amorphous Sc22.2Al7.7P4.2B4.2O61.7 by ML-r²SCAN (remark: a learned potential made the glass) -> static dielectric constant 12.9
amorphous In18.8Zn12.1P8.2O60.9 by ML-r²SCAN (remark: a learned potential made the glass) -> static dielectric constant 12.6
amorphous Hf18.2La14.1Si3Ba1.9O57.8N5 by ML-r²SCAN (remark: a learned potential made the glass) -> static dielectric constant 20.2
amorphous Ti21.1Al8Zr5.5O65.3 by ML-r²SCAN (remark: a learned potential made the glass) -> static dielectric constant 23.3